Calculated results with some random noise added

HfSiO4 (I41/amd), F on O's site next to interstitial H
functional: approximate HSE06 hybrid DFT
association energy ((F$_{O}$-H$_{i}$)[+2] from F$_{O}$[+1] + H$_{i}$[+1], positive = bound): -0.01 eV

MgO, B hopping between interstitial positions, triply positive
functional: approximate HSE06 hybrid DFT
migration barrier for 3D diffusion: 2.58 eV

Si, P$_{Si}$–Au$_{Si}$ pair
functional: approximate HSE06 hybrid DFT
association energy (neutral pair from neutral constituents, positive = bound): 1.55 eV

diamond (C), Mg$_{C}$–As$_{C}$ pair
functional: approximate HSE06 hybrid DFT
(+1/0) charge transition level above the VBM: 2.37 eV

ZrSiO4 (I41/amd), Ge migration by the interstitial mechanism, zircon-type, charge 0
functional: approximate HSE06 hybrid DFT
energy barrier for migration along [0 0 1]: 0.12 eV

HfO2 (Pca21), Al on Hf's site next to Sc on Hf's site
functional: approximate HSE06 hybrid DFT
remark: the host may rearrange around Al_Hf–Sc_Hf(0)
(0/-2) charge transition level above the VBM: 1.75 eV

alpha-quartz O$_2$Si (P3$_2$21), Sn$_{Si}$–Al$_{Si}$ pair
functional: approximate HSE06 hybrid DFT
remark: some electrons of Al_Si–Sn_Si(-2) may be the host's own
association energy ((Al$_{Si}$-Sn$_{Si}$)[-2] from Al$_{Si}$[-1] + Sn$_{Si}$[-1], positive = bound): -1.54 eV

alpha-Al$_2$O$_3$, Ca$_{Al}$–C$_{O}$ pair
functional: approximate HSE06 hybrid DFT
remark: the host may rearrange around C_O–Ca_Al(+2); the host may rearrange around C_O–Ca_Al(+3)
(+3/+2) charge transition level below the CBM: 5.95 eV

LiTaO3 (R3c), C migration by the interstitial mechanism, rhombohedral, charge -2
functional: approximate r2SCAN meta-GGA
remark: The lowest form's or the saddle's largest moves, in the smaller cell and then in HSE06, add up to over 0.8 Å, so HSE06's value is less sure
migration barrier for 3D diffusion: 1.17 eV

4H-CSi, H$_{i}$–Al$_{Si}$ pair
functional: approximate HSE06 hybrid DFT
association energy (n-type limit, E$_F$ = E$_c$, positive = bound): -0.21 eV

2H-S$_2$W, Va$_{W}$–O$_{S}$ pair
functional: approximate HSE06 hybrid DFT
remark: O_S–v_W(-3) may not be converged; v_W(-3) may not be converged
association energy ((O$_{S}$-Va$_{W}$)[-3] from O$_{S}$[0] + Va$_{W}$[-3], positive = bound): -0.03 eV

HfO$_4$Zr (Pc), Va$_{O}$–Va$_{Hf}$ pair, an ordered alloy
functional: approximate HSE06 hybrid DFT
remark: v_Hf–v_O(-6) may not be converged; v_Hf can rearrange into a lower defect
association energy (n-type limit, E$_F$ = E$_c$, positive = bound): -0.46 eV

GaInO$_4$Zn (P2/m), W$_{In}$–N$_{O}$ pair, an ordered alloy
functional: approximate HSE06 hybrid DFT
remark: N_O–W_In(+7) has rearranged away from the named sites; N_O–W_In(+7) may not be converged; N_O–W_In(+5) is lower with its parts further apart; the host may rearrange around N_O–W_In(+5); N_O–W_In(+5) may not be converged
(+7/+5) charge transition level above the VBM: 0.55 eV

Ge, Va$_{Ge}$–Ga$_{Ge}$ pair
functional: approximate HSE06 hybrid DFT
association energy (neutral pair from neutral constituents, positive = bound): 1.05 eV

monoclinic O$_2$Zr (P2$_1$/c), vanadium hopping between interstitial positions, net charge +5
functional: approximate r2SCAN meta-GGA
energy barrier for migration along [1 0 1]: 1.74 eV

cassiterite (O$_2$Sn), Zn$_{Sn}$–Zn$_{Sn}$ pair
functional: approximate HSE06 hybrid DFT
remark: the host may rearrange around Zn_Sn–Zn_Sn(+2)
association energy ((Zn$_{Sn}$-Zn$_{Sn}$)[+2] from Zn$_{Sn}$[+1] + Zn$_{Sn}$[+1], positive = bound): 1.47 eV

beta-N$_4$Si$_3$, point defect Sn$_{Si}$
functional: approximate HSE06 hybrid DFT
(0/-2) charge transition level above the VBM: 4.54 eV

beta-Ga$_2$O$_3$, In$_{Ga}$–Ca$_{Ga}$ pair
functional: approximate HSE06 hybrid DFT
association energy ((Ca$_{Ga}$-In$_{Ga}$)[-1] from Ca$_{Ga}$[-1] + In$_{Ga}$[0], positive = bound): 0.18 eV

bixbyite O$_3$Y$_2$ (Ia$\bar{3}$), Cl hopping between interstitial positions, singly negative
functional: approximate r2SCAN meta-GGA
migration barrier for 3D diffusion: 1.61 eV

zinc-blende InP (F-43m), Se on P's site next to Se on P's site
functional: approximate HSE06 hybrid DFT
association energy ((Se$_{P}$-Se$_{P}$)[+2] from Se$_{P}$[+1] + Se$_{P}$[+1], positive = bound): -0.22 eV

tetragonal O$_3$SrTi (I4/mcm), Va$_{O}$–Va$_{O}$ pair
functional: approximate HSE06 hybrid DFT
remark: sensitive to the host's soft mode; the perfect host can distort, which the reference lacks; v_O–v_O(+4) may not be converged
association energy (Fermi level at the host's own trapped hole's level, positive = bound): 0.12 eV

hexagonal BN, O$_{N}$–C$_{B}$ pair
functional: approximate HSE06 hybrid DFT
association energy (n-type limit, E$_F$ = E$_c$, positive = bound): 1.95 eV

zinc-blende GaAs (F-43m), Be on Ga's site next to S on As's site
functional: approximate HSE06 hybrid DFT
association energy (n-type limit, E$_F$ = E$_c$, positive = bound): 0.37 eV

GaN (P63mc), Pt migration by the interstitial mechanism, wurtzite, charge 0
functional: approximate r2SCAN meta-GGA
migration barrier within the (0 0 1) plane: 0.63 eV

zinc-blende AlAs (F-43m), C on As's site next to interstitial H
functional: approximate HSE06 hybrid DFT
(0/-2) charge transition level above the VBM: 1.7 eV